ML estimates for real and hypothetical materials (not first-principles results)

Within ML-r²SCAN, Sr2Os3O8 (111) (C2/m) is found to have an E_ads(H) from r2SCAN of -0.82 eV. CaYPd4Sn4 (001) (P4mm) was studied in ML-r²SCAN, where its E_ads(N) from r2SCAN equals -0.16 eV. Ca2AlSi3 (111) (Fmmm) was studied in ML-RPBE, where its ΔE_O (RPBE) equals -1.45 eV. The (010) surface of K2Au3Ga2 (P21/c) was studied in ML-r²SCAN, where its r²SCAN adsorption energy of NH3 equals -0.70 eV. Within ML-r²SCAN, SrLa2SbN (101) (P4/mmm) is found to have an E_ads(N) from r2SCAN of -1.85 eV. Within ML-RPBE, Rb2CaCeO4 (101) (P2/m) is found to have a ΔE_C (RPBE) of 4.18 eV. Within ML-RPBE, Ta4Ni3Ge (001) (Pmm2) is found to have a *OH adsorption energy ΔE from RPBE of -1.36 eV. Rh8Zn5C4 (010) (Cmmm) was studied in ML-r²SCAN, where its E_ads(H) from r2SCAN equals -0.46 eV. Within an ML model of the study of adsorption in HSE06+D4 (starting from r2SCAN's structures), the (001) surface of Ba4SbSe2 (I41/amd) is found to have an adsorption energy of oxygen from HSE06 with the D4 dispersion correction of -1.73 eV. Ta6Mn4B3C3 (100) (I-4m2) was studied in ML-RPBE, where its *OH adsorption energy ΔE from RPBE equals -1.37 eV. BaSnO3 (010) (Amm2) was studied in an ML model of the study of adsorption in HSE06+D4 (starting from r2SCAN's structures), where its adsorption energy of hydrogen from HSE06 with the D4 dispersion correction equals -0.85 eV. Within ML-r²SCAN, Nb5TaC6 (311) (C2/m) is found to have an E_ads(H) from r2SCAN of 0.09 eV. K5SnAs3 (100) (Pnma) was studied in ML-r²SCAN, where its E_ads(C) from r2SCAN equals 4.21 eV. Within ML-RPBE, Hf3TlC (100) (Pm-3m) is found to have a ΔE_H (RPBE) of -0.69 eV. Within ML-r²SCAN, Pd2TiC3 (10-12) (P-3m1) is found to have an E_ads(F) from r2SCAN of -1.06 eV. Within ML-RPBE, La3Mn2Ni2Ge4 (112) (Immm) is found to have a *COOH adsorption energy ΔE from RPBE of -1.39 eV. The (010) surface of CaHf2Zr6Ni6Sn2 (Fmm2) was studied in ML-RPBE, where its ΔE_H (RPBE) equals -0.80 eV. ordered Cd0.75Zn0.25Se (102) (I-42m) was studied in an ML model of the study of adsorption in HSE06+D4 (starting from r2SCAN's structures), where its E_ads of OH (HSE06+D4) equals 1.50 eV. La6N3SeS2 (40-1) (C2/m) was studied in ML-RPBE, where its ΔE_H (RPBE) equals -0.41 eV. Ti9Tc3B12C8 (001) (Pmm2) was studied in ML-RPBE, where its *CH3 adsorption energy ΔE from RPBE equals 0.59 eV. Within an ML model of the study of adsorption in HSE06+D4 (starting from r2SCAN's structures), Cr3Ni3Pt2 (112) (Pmmm) is found to have an adsorption energy of oxygen from HSE06 with the D4 dispersion correction of -1.08 eV. YMn2GeC (001) (Cmcm) was studied in ML-RPBE, where its *CO adsorption energy ΔE from RPBE equals -1.84 eV. Within ML-r²SCAN, Mn17Si2C4 (101) (P2_1/m) is found to have an E_ads(H) from r2SCAN of -0.76 eV. NbWC (01-12) (P3m1) was studied in an ML model of the study of adsorption in HSE06+D4 (starting from r2SCAN+rVV10's structures), where its adsorption energy of sulfur from HSE06 with the D4 dispersion correction equals -3.44 eV.